Estimates for ideal, clean interfaces

At the ML-r2SCAN+rVV10 level, cubic NdB6 (111)/cubic LaS (100) shows a work of separation W_sep of 1.2 J/m2. At the ML-r2SCAN+rVV10 level, C2/c Pd5B2(100) on P-31m BaSb2O6(10-11) (remark: this method failed a lab check: work of separation) shows a work of separation W_sep of 1.2 J/m2. At the ML-r2SCAN+rVV10 level, hexagonal BaAg5 (0001)/orthorhombic Cu3Al (001) shows a work of separation W_sep of 2.2 J/m2. According to ML-r2SCAN+rVV10, Pnma Pd3B(001) on I-42d ZnGeAs2(100) (remark: this method failed a lab check: work of separation) has a work of separation W_sep of 1.9 J/m2. At the ML-r2SCAN+rVV10 level, cubic NdCd (111)/cubic LuPd (110) shows a work of separation W_sep of 2.1 J/m2. According to ML-r2SCAN+rVV10, Pm-3m TmAu(111) on Fm-3m ScS(100) has a work of separation W_sep of 1.3 J/m2. According to ML-r2SCAN+rVV10, Nb(110) on Nb-ended Nb2AlC(0001) (211 MAX structure) (remark: this method has passed no lab check, and failed one on pairs that react) has a work of separation W_sep of 5.1 J/m2. At the ML-r2SCAN+rVV10 level, cubic ZrRu (100)/monoclinic Nb2Se (001) shows a work of separation W_sep of 2.8 J/m2. According to ML-r2SCAN+rVV10, cubic Rh (100)/tetragonal BaTiO3 (100) (remark: this method failed a lab check: work of separation) has a work of separation W_sep of 1.9 J/m2. At the ML-r2SCAN+rVV10 level, hexagonal NbSe2 (0001)/hexagonal Na3As (0001) (remark: this method failed a lab check: work of separation) shows a work of separation W_sep of 0.7 J/m2. According to ML-r2SCAN+rVV10, Rh (111)/B-terminated aluminium diboride-structured TaB2 (0001) (remark: this method has passed no lab check, and failed one on pairs that react) has a work of separation W_sep of 4.6 J/m2. At the ML-r2SCAN+rVV10 level, orthorhombic BaTiO3 (100)/cubic CaF2 (111) shows a work of separation W_sep of 0.6 J/m2.